However they are worded, all statements below give machine-learned estimates of the named method's results, not calculations or measurements. Some random noise has been added.

System: the TiN(001)/PtSi(011) (MnP structure) stack with B at 0.15 monolayer coverage between the layers (remark: not checked against measurements); functional: ML-estimated r2SCAN; work of separation: 1.7 J/m2.
The entry for the nearest-neighbour pair of a single Al vacancy and one Fe atom in place of a host Al atom in AlN (P63mc) records the ML-estimated HSE06 binding energy (neutral pair relative to its separate neutral parts, positive if bound) as about 1.53 eV.
If ML-estimated r2SCAN is used for the Zn_i defect at the interface of SiGe3(001) with an overlayer of amorphous Ta0.8Zr0.2O2.4 (remark: an idealized interface; a learned potential made the glass), the resulting segregation energy per dopant atom is about -2.02 eV.
Note that the ML-estimated HSE06 binding energy for a pair of adjacent defects in AlN comprising the Zr interstitial and a single Ru atom replacing Al (remark: all defects neutral) is 4.4 eV.
The predicted pairing energy (isolated neutral defects minus neutral pair, positive if bound) for Sb substituting for N adjacent to the Hf interstitial in cubic BN, using ML-estimated HSE06, is 1.0 eV.
